Estimates, from a fitted model

# ML-estimated volume modulus [GPa]; ML-estimated volume per atom [Å^3]; ML-estimated Young's modulus [GPa]; ML-estimated linear thermal expansion coefficient [10⁻⁶/K]; ML-estimated thermal conductivity [W/(m K)]
NaCo(SiO₃)₂: 120 10.41 172 10.0 5.4
Sr2Zn2CuO5: 113 13.04 140 12.3 3.0
Pr₂Fe₁₂As₇: 119 14.55 142 15.5 2.7
NdGa0.4Sn1.6 (space group P6/mmm): 62 26.2 89 15.0 11
GdCuO₃: 158 11.28 177 10.7 6.0
NbCoB₃: 276 8.78 469 7.6 34
CrSnTe₃: 33.2 28.8 41.0 12.7 1.2
Nb₀.₇₉Ni₀.₂₁B₂: 269 8.94 480 7.1 42
Ga₁.₉In₀.₁S₃: 45.4 21.7 63 9.1 2.1
Co3Cl2P4O14: 65 12.63 94 12.5 3.2
Ba₂Se₀.₄N₀.₆: 21.7 36.7 23.6 21.1 1.4
SrSm₆Zr₇O₂₄: 167 13.58 221 8.8 1.8
hexagonal Fe₂GaC (space group P6₃/mmc): 180 10.79 220 11.8 14
Na6Ta5O6F19: 41.8 13.85 54 18.5 1.4
Na₂Cd₃GeAs₂P₂: 47.1 23.2 58 16.1 1.5
Tb₀.₂₅Ti₀.₇₅Ba₂: 13.4 45.0 17.7 20.2 1.6
cubic Mn₂.₄₃Fe₀.₄₇Ca₀.₁₂Al₁.₂₈₇Y₀.₆₉₃Si₃O₁₂ (space group Ia3̄d): 172 10.45 214 6.0 3.5
Ag₅Ge₂: 94 17.21 77 21.9 33
cubic Cu₂Hg₂SeF₆ (space group Fd3̄m): 60 14.67 47.2 19.5 0.68
Co2.02Mo1.0222W0.0538Al0.904: 220 12.72 240 9.6 20
Cr4InAgO8: 186 11.18 163 5.9 5.0
MnInMg: 54 19.87 76 19.9 12
TiGeO₄: 215 10.06 262 6.9 5.0
Cr₂GeO₄: 133 11.15 170 8.4 3.6